Estimates, from a fitted model

For each compound: ML-estimated formation enthalpy [eV/atom]; ML-estimated volume per atom [Å³ per atom]; ML-estimated nanoindentation hardness [HV]; ML-estimated Debye temperature [K]
BaSb is -1.13 41.2 182 177
AgYCl4 is -1.96 25.6 69 178
HfAl0.34Zn2.66 is -0.32 16.24 444 312
Mn(HS)2 is -0.53 16.30 161 265
P2_1 Na2H2SO5 is -1.72 11.37 125 386
Nb2W2O9 is -2.50 11.60 1211 485
NaSr3YbCo3F19 is -3.22 13.32 357 330
Pnma DyMoClO4 is -2.66 17.04 360 295
nickel(III) chloride is -0.82 20.8 181 244
magnesium selenate is -1.67 12.03 494 482
C2/m Na2Cu2WO6 is -1.71 12.67 421 351
MoSi3 is -0.35 13.74 1117 716
PrZnAsS is -1.38 22.4 397 297
Ag2B3SbS8 is -0.36 19.72 194 210
Nd3HoTaBrO8 is -3.53 15.02 654 356
Bi7Ni3 is -0.02 24.2 204 154